{"formula": "(131) orthorhombic Ta5B6 surface", "sg": "Cmmm", "xc": "an ML model of the study of adsorption in HSE06 (starting from r2SCAN's structures)", "HSE06 ΔE_ads(H) [eV]": -0.55}
{"formula": "CaGe deposited on diamond (110)", "xc": "ML-DFT-r2SCAN", "γ_int [J/m2]": 3.94}
{"formula": "monoclinic C4H8AgNO3S2", "sg": "P2_1/c", "xc": "ML-r2SCAN+rVV10", "hole effective mass [mₑ]": 3.8}
{"formula": "amorphous Zr0.76Ba0.12Si0.12O0.77N0.74", "xc": "ML-r2SCAN+rVV10", "remark": "a learned potential made the glass", "elastic modulus [GPa]": 121}